1. tetragonal La4In3O10(110) (I4/mmm, #139): ML-r²SCAN work function 3.49 eV
2. orthorhombic BaAl2Bi2O7 (Cmcm, #63): ML-r²SCAN electronic dielectric constant 3.73
3. Na(110) coating on CdF2(110): ML-r2SCAN+rVV10 with HSE06 band edges n-type Schottky barrier height -0.22 eV
4. orthorhombic Ti2Co3Ir3(001) (Pmmm, #47): ML-r2SCAN+rVV10 specific surface energy 3.02 J/m²
5. glassy 42.2Nb2O5·47.4SiO2·5.9La2O3·4.4HfO2: ML-r²SCAN (remark: a learned potential made the glass) ε(0) 14.0
6. Sc5Si3 on H-terminated diamond(111): ML-r2SCAN with HSE06 band edges (remark: this method failed a lab check) n-type Schottky barrier height 4.49 eV
7. orthorhombic Ti5Pd9P7(001) (Amm2, #38): ML-r²SCAN work function 4.60 eV
8. glassy Ag38Zr6Te56: ML-r2SCAN+rVV10 (remark: a learned potential made the glass) E 34.4 GPa
9. glassy 64.9TiO2·21.6BaO·10.3SiO2·3.1Bi2O3: ML-r2SCAN+rVV10 (remark: a learned potential made the glass) E 81 GPa
10. RbOsF6 (R-3m), (0001) surface, from the bulk band edges: ML-r²SCAN ionization potential (IP) 6.91 eV
11. hexagonal Th2CAs(10-10) (P6_3/mmc, #194): ML-PBEsol specific surface energy 1.15 J/m²
12. monoclinic Cu2GeS3 (Cc, #9), sulfur vacancy defect: ML-DD-RSH-CAM (remark: further charges may be stable) acceptor level (0/-1) above Ev 1.37 eV
13. tetragonal HfOSe (P4/nmm, #129): ML-r2SCAN and r2SCAN+rVV10 electronic dielectric constant 9.0
14. cubic Li2PbO2 (P-43m, #215): ML-r²SCAN static dielectric constant 12.3
15. In0.5625Al0.125Ga0.3125P/Al0.3125Ga0.6875As0.1875P0.8125 heterojunction, strained to AlAs (001): ML-HSE06 + SOC (remark: this method failed a lab check) valence band discontinuity ΔEv (positive if higher in the first layer) -0.14 eV
16. tetragonal YPd9Bi2 (P4/mmm, #123): ML-r²SCAN resistivity ρ at 300 K 37.1 micro-ohm cm